# ML estimates for real and hypothetical materials (not first-principles results)

When a-MgSiSrON (20.5 at.% Mg, 16.5 at.% Si, 7.6 at.% Sr, 44.4 at.% O and 11.1 at.% N) is calculated with ML-hybrid DFT (HSE06) (remark: a learned potential made the glass), the predicted gap with tail states is 4.04 eV.

When a-Sb-Se-Ge-S (38 at.% Se, 13 at.% Ge and 7 at.% S, balance Sb) is calculated with ML-hybrid DFT (HSE06) (remark: a learned potential made the glass), the predicted gap without tail states is 1.55 eV.

When a-Te-Sb-As (24 at.% Sb and 8 at.% As, balance Te) is calculated with ML-hybrid DFT (HSE06) (remark: a learned potential made the glass), the predicted gap without tail states is 1.13 eV.

We ran ML-hybrid DFT (HSE06) on a-Se-Ge-S-Sb-As (25 at.% Ge, 18 at.% S, 7 at.% Sb and 6 at.% As, balance Se) (remark: a learned potential made the glass) and found that its predicted gap without tail states is 2.31 eV.

When a-Se-Ga-Si (37 at.% Ga and 6 at.% Si, balance Se) is calculated with ML-r2SCAN+D3 (remark: a learned potential made the glass), the predicted gap without tail states is 2.05 eV.

We ran ML-DFT (r2SCAN) on amorphous yttrium silicon magnesium oxide (Si/(Y+Si+Mg) = 0.32, Mg/(Y+Si+Mg) = 0.14) (remark: a learned potential made the glass) and found that its predicted gap with tail states is 4.42 eV.

When a-S-Si-Ge (29 at.% Si and 10 at.% Ge, balance S) is calculated with ML-r2SCAN+D3 (remark: a learned potential made the glass), the predicted gap without tail states is 2.61 eV.

We ran ML-DFT (r2SCAN) on a-YSiLaON (18.2 at.% Y, 15.1 at.% Si, 5.4 at.% La, 52.7 at.% O and 8.6 at.% N) (remark: a learned potential made the glass) and found that its predicted gap with tail states is 3.66 eV.

When a-AlSiLaON (33.1 at.% Al, 8.2 at.% Si, 1.7 at.% La, 34.2 at.% O and 22.8 at.% N) is calculated with ML-DFT (r2SCAN) (remark: a learned potential made the glass), the predicted gap with tail states is 3.04 eV.

We ran ML-hybrid DFT (HSE06) on a-Mn₃SbSe₆ (remark: a learned potential made the glass) and found that its predicted gap without tail states is 2.05 eV.

We ran ML-hybrid DFT (HSE06) on amorphous silicon lanthanum tantalum scandium oxide (La/(Si+La+Ta+Sc) = 0.36, Ta/(Si+La+Ta+Sc) = 0.14, Sc/(Si+La+Ta+Sc) = 0.14) (remark: a learned potential made the glass) and found that its predicted gap with tail states is 5.47 eV.

We ran ML-hybrid DFT (HSE06) on amorphous silicon tantalum strontium oxide (Ta/(Si+Ta+Sr) = 0.32, Sr/(Si+Ta+Sr) = 0.22) (remark: a learned potential made the glass) and found that its predicted gap with tail states is 5.10 eV.

When amorphous silicon aluminum titanium oxide (Al/(Si+Al+Ti) = 0.38, Ti/(Si+Al+Ti) = 0.05) is calculated with ML-hybrid DFT (HSE06) (remark: a learned potential made the glass), the predicted gap with tail states is 4.71 eV.

When a-GeScON (27 at.% Ge, 9 at.% Sc, 57 at.% O and 7 at.% N) is calculated with ML-DFT (r2SCAN) (remark: a learned potential made the glass), the predicted gap with tail states is 3.16 eV.

We ran ML-hybrid DFT (HSE06) on amorphous Se91Ti9 oxynitride with 11% N (remark: a learned potential made the glass) and found that its predicted gap with tail states is 3.56 eV.

When amorphous Ga-Si-Ge alloy (4 at.% Si and 2 at.% Ge, balance Ga) is calculated with ML-hybrid DFT (HSE06) (remark: a learned potential made the glass), the predicted gap without tail states is 2.04 eV.

We ran ML-hybrid DFT (HSE06) on amorphous Sb34Ga23As10Se33 (remark: a learned potential made the glass) and found that its predicted gap without tail states is 1.62 eV.

When amorphous Y36As34Al30 oxide is calculated with ML-hybrid DFT (HSE06) (remark: a learned potential made the glass), the predicted gap with tail states is 5.01 eV.

When a-SiYTiON (22.8 at.% Si, 9.8 at.% Y, 3.6 at.% Ti, 56.1 at.% O and 7.7 at.% N) is calculated with ML-hybrid DFT (HSE06) (remark: a learned potential made the glass), the predicted gap with tail states is 3.93 eV.

We ran ML-hybrid DFT (HSE06) on amorphous As41Ge8Te38S13 (remark: a learned potential made the glass) and found that its predicted gap without tail states is 1.57 eV.

We ran ML-hybrid DFT (HSE06) on a-Ge-O-As-Se (24 at.% O, 18 at.% As and 8 at.% Se, balance Ge) (remark: a learned potential made the glass) and found that its predicted gap without tail states is 1.85 eV.

When amorphous S38Sb5Ge35Te22 is calculated with ML-r2SCAN+D3 (remark: a learned potential made the glass), the predicted gap without tail states is 1.40 eV.

We ran ML-hybrid DFT (HSE06) on a-SrSiTaON (21 at.% Sr, 15.1 at.% Si, 5.9 at.% Ta, 41.7 at.% O and 16.2 at.% N) (remark: a learned potential made the glass) and found that its predicted gap with tail states is 3.87 eV.

We ran ML-DFT (r2SCAN) on amorphous Al54Sb42Ta4 oxynitride with 30% N (remark: a learned potential made the glass) and found that its predicted gap with tail states is 2.32 eV.

We ran ML-hybrid DFT (HSE06) on a-Te-Si-Ga (22 at.% Si and 18 at.% Ga, balance Te) (remark: a learned potential made the glass) and found that its predicted gap without tail states is 1.74 eV.

When a-SiTiON (19.4 at.% Si, 18 at.% Ti, 38.2 at.% O and 24.4 at.% N) is calculated with ML-hybrid DFT (HSE06) (remark: a learned potential made the glass), the predicted gap with tail states is 2.87 eV.

When amorphous Si67La33 oxynitride with 33% N is calculated with ML-hybrid DFT (HSE06) (remark: a learned potential made the glass), the predicted gap with tail states is 4.36 eV.

When a-Se-Ge-Te-Si (36 at.% Ge, 14 at.% Te and 8 at.% Si, balance Se) is calculated with ML-r2SCAN+D3 (remark: a learned potential made the glass), the predicted gap without tail states is 1.43 eV.

When a-SiSrON (26.7 at.% Si, 12.6 at.% Sr, 50.4 at.% O and 10.3 at.% N) is calculated with ML-DFT (r2SCAN) (remark: a learned potential made the glass), the predicted gap with tail states is 3.55 eV.

When amorphous aluminum lanthanum silicon titanium oxide (La/(Al+La+Si+Ti) = 0.36, Si/(Al+La+Si+Ti) = 0.07, Ti/(Al+La+Si+Ti) = 0.02) is calculated with ML-hybrid DFT (HSE06) (remark: a learned potential made the glass), the predicted gap with tail states is 5.20 eV.

We ran ML-hybrid DFT (HSE06) on a-S-Te-Si-Sb (22 at.% Te, 13 at.% Si and 8 at.% Sb, balance S) (remark: a learned potential made the glass) and found that its predicted gap without tail states is 2.02 eV.

When amorphous C49Sr26Al25 oxide is calculated with ML-DFT (r2SCAN) (remark: a learned potential made the glass), the predicted gap with tail states is 4.25 eV.